Estimates, from a fitted model

For each compound: ML-estimated highest phonon frequency [THz]; ML-estimated bulk modulus B [GPa]; ML-estimated volume per atom [Å³/atom]; ML-estimated elastic modulus E [gigapascals]
Al1.9917BeCr0.0067Fe0.0011Ga0.0005O4 27.0 245 8.14 400
Zn5O2I6 16.2 20.6 30.1 28
Ba2HfCuH2O6 58.0 80 13.38 100
lithium calcium oxide LiCaO2 20.2 85 11.30 130
Ba5Sb3O12F 24.5 80 17.09 90
VBr3O 26.4 10.9 26.8 16
Na4HgAs2 7.98 24.3 27.8 30
yttrium lutetium oxide YLuO3 18.9 158 13.97 200
SiS0.6O1.4 31.4 29.8 17.12 63
monoclinic Nd3SbO3 (space group C2/m, No. 12) 13.8 92 20.6 100
hafnium monoxide (HfO) 14.2 226 12.10 310
rhombohedral YTeH (space group R-3m, No. 166) 24.2 70 20.0 120
tungsten trisulphide (WS3) 15.7 27.6 21.4 50
strontium vanadium sulfide SrVS3 11.7 56 20.4 64
GaAg(PS3)2 17.6 32.3 20.8 43
BaSb0.95Nb0.05O3 20.9 117 15.41 140
La1.2Bi0.8MnNiO6Pb0.1 20.3 143 11.98 160
Li6GeCl8 9.51 26.1 19.24 37
Fe2.01Mn0.03Mo0.02W2.96O8 23.7 156 11.23 160
barium molybdenum oxide Ba2MoO5 26.1 64 15.92 90
Mg2P0.16As1.84O7 32.2 107 11.71 140
BrCs2I5Pt 5.90 13.6 39.4 17
Na2Sr2Si3O10 31.3 74 13.61 100
LiEuAsO4 24.5 82 12.97 100
lanthanum iridium oxide La2Ir2O7 19.4 179 12.71 180
Rb3Co2BSb2As2 20.6 27.5 27.7 38
copper lithium tin telluride CuLiSnTe4 8.97 29.7 29.2 30
KBa2IF6 (space group P21/c) 14.5 35.6 20.5 37
aluminum zinc oxide Al10Zn2O17 25.2 219 9.45 280
europium iron sulfide EuFeS3 11.1 63 20.1 80
sodium platinum nitride Na2PtN2 24.2 64 14.01 90
lithium zinc magnesium phosphide LiZn0.8Mg0.2P 12.0 62 16.43 120